{"compound": "Ce6TiGa2S14", "space_group": "P3", "method": "ML-r2SCAN", "average electron effective mass [mₑ]": 11.5}
{"compound": "VLaLiKO5", "space_group": "P4/nmm", "method": "ML-r2SCAN", "average electron effective mass [mₑ]": 3.2}
{"compound": "GeSi2", "space_group": "Cmcm", "method": "ML-r2SCAN", "average electron effective mass [mₑ]": 0.30}
{"compound": "C12H8FeN4S2", "space_group": "P2_1/m", "method": "ML-r2SCAN+rVV10", "average electron effective mass [mₑ]": 3.9}
{"compound": "LiAsSeS", "space_group": "Cc", "method": "ML-r2SCAN+rVV10", "average electron effective mass [mₑ]": 0.31}
{"compound": "Li3Zn2Be2Al3O10", "space_group": "P1", "method": "ML-r2SCAN, without spin-orbit coupling, over all directions", "average electron effective mass [mₑ]": 0.49}
{"compound": "BiInAg2Te4", "space_group": "I-4", "method": "ML-r2SCAN+rVV10", "average electron effective mass [mₑ]": 0.29}
{"compound": "OsRuTe4", "space_group": "P2_12_12", "method": "ML-r2SCAN+rVV10", "average electron effective mass [mₑ]": 0.75}
{"compound": "CsRb2NpF6", "space_group": "C2/m", "method": "ML-r2SCAN", "average electron effective mass [mₑ]": 0.52}
{"compound": "Au3Na2KS3", "space_group": "P1", "method": "ML-r2SCAN+rVV10", "average electron effective mass [mₑ]": 0.50}
{"compound": "Ag3Cs11Br13F", "space_group": "I4/mmm", "method": "ML-r2SCAN+rVV10", "average electron effective mass [mₑ]": 0.45}
{"compound": "Hf2Ba2Si3O12", "space_group": "P2_13", "method": "ML-r2SCAN", "average electron effective mass [mₑ]": 0.62}
{"compound": "AcO4N", "space_group": "P-62c", "method": "ML-r2SCAN", "average electron effective mass [mₑ]": 5.6}
{"compound": "SnSc3MgSBr11", "space_group": "R32", "method": "ML-r2SCAN+rVV10", "average electron effective mass [mₑ]": 5.3}
{"compound": "C5H3Br2N", "space_group": "P1", "method": "ML-r2SCAN", "average electron effective mass [mₑ]": 4.4}
{"compound": "InZnCsBr3Cl3", "space_group": "P312", "method": "ML-r2SCAN+rVV10", "average electron effective mass [mₑ]": 0.67}
{"compound": "W8MnCa6NaO32", "space_group": "P1", "method": "ML-r2SCAN+U", "average electron effective mass [mₑ]": 18.7}
{"compound": "C10H12N8O4", "space_group": "C2/c", "method": "ML-r2SCAN+rVV10", "average electron effective mass [mₑ]": 5.1}
{"compound": "La2Sn3S6", "space_group": "P-3", "method": "ML-r2SCAN+rVV10", "average electron effective mass [mₑ]": 0.95}
{"compound": "CaGe3C4O12", "space_group": "R32", "method": "ML-r2SCAN+U", "average electron effective mass [mₑ]": 3.8}
{"compound": "C11H9F3N2O3", "space_group": "P-1", "method": "ML-r2SCAN+rVV10", "average electron effective mass [mₑ]": 7.6}
{"compound": "C24H22Cu2Br2N4", "space_group": "P-1", "method": "ML-r2SCAN+rVV10", "average electron effective mass [mₑ]": 7.6}
{"compound": "Hf2Ca2Sr3Br18", "space_group": "C2", "method": "ML-r2SCAN+rVV10", "average electron effective mass [mₑ]": 5.2}
{"compound": "MgB2O3F2", "space_group": "P-1", "method": "ML-r2SCAN", "average electron effective mass [mₑ]": 0.59}
{"compound": "Cu2BaGeTe2S2", "space_group": "C2", "method": "ML-r2SCAN+rVV10", "average electron effective mass [mₑ]": 0.45}
{"compound": "BeBaB2P2S2O16", "space_group": "C2/m", "method": "ML-r2SCAN", "average electron effective mass [mₑ]": 0.61}
{"compound": "K2HgPt(CN)6·2H2O", "space_group": "P2_1/c", "method": "ML-r2SCAN+rVV10", "average electron effective mass [mₑ]": 0.81}
{"compound": "MnGe2S3", "space_group": "P2_1/m", "method": "ML-r2SCAN+rVV10", "average electron effective mass [mₑ]": 0.58}
{"compound": "RbV2AsO8", "space_group": "P-3", "method": "ML-r2SCAN", "average electron effective mass [mₑ]": 3.6}
{"compound": "CrPbIO6", "space_group": "P-31c", "method": "ML-r2SCAN", "average electron effective mass [mₑ]": 1.12}
{"compound": "NaAuSiSe4", "space_group": "I-4", "method": "ML-r2SCAN, without spin-orbit coupling, over all directions", "average electron effective mass [mₑ]": 1.03}
{"compound": "C16H18N4O4", "space_group": "P-1", "method": "ML-r2SCAN+rVV10", "average electron effective mass [mₑ]": 5.5}